According to ML-r2SCAN with HSE06 band edges, a HfRh$_{3}$/CdTe (001) stack (remark: this method failed a lab check) has an E$_{c}$ − E$_{F}$ at the interface of 0.50 eV. According to ML-r2SCAN with HSE06 band edges, an YC$_{2}$/Si (111) stack, with Mg segregation (remark: this method failed a lab check) has an E$_{c}$ − E$_{F}$ at the interface of 0.45 eV. According to ML-r2SCAN with HSE06 band edges, a PdSn$_{3}$/diamond (100) stack (remark: this method failed a lab check) has an E$_{c}$ − E$_{F}$ at the interface of 4.57 eV. At the ML-r2SCAN with HSE06 band edges level, a TiAl$_{3}$/Si (100) stack, with N segregation (remark: this method failed a lab check) shows an E$_{c}$ − E$_{F}$ at the interface of 0.34 eV.